Predictions of a model fitted to DFT for real and hypothetical materials:

crystal  theory  remark  formation energy relative to the pure elements [eV/atom]
amorphous Ta79Mg21 oxide  ML-r2SCAN+rVV10  a learned potential made the glass  -3.04
amorphous Fe₆₆P₂₈B₆  ML-DFT-r2SCAN  a learned potential made the glass  -0.14
amorphous Si72Zn19B9 oxide  ML-r2SCAN+rVV10  a learned potential made the glass  -2.71
amorphous Y40As26W22Zn12 oxide  ML-r2SCAN+rVV10  a learned potential made the glass  -2.65
amorphous In₂₆Sb₈Te₆₆  ML-r2SCAN+rVV10  a learned potential made the glass  -0.19
amorphous Ge59Sb21Se20  ML-r2SCAN+rVV10  a learned potential made the glass  0.07
amorphous Nb₄₀B₃₇Si₁₈Ni₅  ML-DFT-r2SCAN  a learned potential made the glass  -0.37
amorphous Zn50Zr35W15 oxide  ML-r2SCAN+rVV10  a learned potential made the glass  -2.54
amorphous Ga45In24Si18Mg13 oxide  ML-r2SCAN+rVV10  a learned potential made the glass  -2.25
amorphous Fe66P18B16  ML-DFT-r2SCAN  a learned potential made the glass  -0.09
amorphous Hf₀.₃₅Al₀.₃₂Na₀.₁₈Ta₀.₁₅O₀.₆₅₈N₀.₆₅₈  ML-r2SCAN+rVV10  a learned potential made the glass  -2.30
amorphous Hf₀.₇₂B₀.₂₈O₁.₃₉₉N₀.₃₀₇  ML-r2SCAN+rVV10  a learned potential made the glass  -3.05
amorphous 35.1Bi₂O₃-64.9TeO₂ (mol%)  ML-r2SCAN+rVV10  a learned potential made the glass  -1.24
amorphous Ga₁₅Sb₁₈Te₅₁Se₁₆  ML-r2SCAN+rVV10  a learned potential made the glass  -0.16
a-Y39.7Te4.9O27.7N27.7  ML-r2SCAN+rVV10  a learned potential made the glass  -2.55
amorphous Co30Fe46B13Zr11  ML-DFT-r2SCAN  a learned potential made the glass  -0.01
amorphous 50Ta₂O₅-35.2Al₂O₃-14.8ZrO₂ (mol%)  ML-r2SCAN+rVV10  a learned potential made the glass  -3.13
amorphous 39.9Al₂O₃-46.2SiO₂-14CaO (mol%)  ML-r2SCAN+rVV10  a learned potential made the glass  -3.15
amorphous Zn15Se85  ML-r2SCAN+rVV10  a learned potential made the glass  -0.10
amorphous 63.2Al₂O₃-24.6HfO₂-12.3Nb₂O₅ (mol%)  ML-r2SCAN+rVV10  a learned potential made the glass  -3.25
amorphous Si₆₃N₂₁H₁₆ (ρ = 2.243 g/cm³)  ML-r2SCAN+rVV10  a learned potential made the glass  -0.22
amorphous As₂₆Ge₁₆In₂₁Ga₃₇  ML-r2SCAN+rVV10  a learned potential made the glass  -0.09
amorphous Si₀.₅₇Al₀.₄₃O₀.₉₈₇N₀.₅₃₂  ML-r2SCAN+rVV10  a learned potential made the glass  -2.32
amorphous Ga₅Se₈₃S₁₂  ML-r2SCAN+rVV10  a learned potential made the glass  0.02
amorphous Te36Zr35La17Si12 oxynitride with 80% N  ML-r2SCAN+rVV10  a learned potential made the glass  -1.43
amorphous 49.7SiO₂-29.1ZrO₂-12.7Nb₂O₅-8.5Y₂O₃ (mol%)  ML-r2SCAN+rVV10  a learned potential made the glass  -3.21
amorphous W₃₈P₂₅Fe₁₆Ta₂₁  ML-DFT-r2SCAN  a learned potential made the glass  -0.08
amorphous 85.7SiO₂-14.3Ta₂O₅ (mol%)  ML-r2SCAN+rVV10  a learned potential made the glass  -2.97
amorphous Mo47B53  ML-DFT-r2SCAN  a learned potential made the glass  -0.13
amorphous B39P32Si29 oxide  ML-r2SCAN+rVV10  a learned potential made the glass  -2.56
amorphous 64Al₂O₃-24P₂O₅-12Y₂O₃ (mol%)  ML-r2SCAN+rVV10  a learned potential made the glass  -3.12
amorphous Si₀.₆₈Sr₀.₃Al₀.₀₂O₀.₉₃₅N₀.₅₀₃  ML-r2SCAN+rVV10  a learned potential made the glass  -2.42